Calculated results with some random noise added

approximate HSE06 gives one Al atom in place of a host Si atom with K at an interstitial site as its nearest neighbour in α-quartz SiO2 a +1/0 charge-state transition energy above the VBM of -0.01 eV.
approximate HSE06 predicts that the Zr_Hf-V_O pair in polar orthorhombic HfO2 (space group Pca21) has a binding energy (positive if they attract) (Zr_Hf(0) + v_O(-2) → Zr_Hf–v_O(-2)) of 0 eV.
approximate HSE06 gives a nearest-neighbor pair of substitutional silicon on the nitrogen sublattice and silicon on the nitrogen site in β-Si3N4 a binding energy (positive if they attract) (Si_N(-1) + Si_N(+1) → Si_N–Si_N(0)) of 3.26 eV.
approximate HSE06 predicts that a complex of substitutional lanthanum on the aluminum sublattice and zirconium at an aluminum site in alpha-Al2O3 (space group R-3c) (remark: some electrons of La_Al–Zr_Al(-2) may be the host's own) has a complex binding energy, La_Al(0) + Zr_Al(-1) + e⁻ → La_Al–Zr_Al(-2) of 1.09 eV.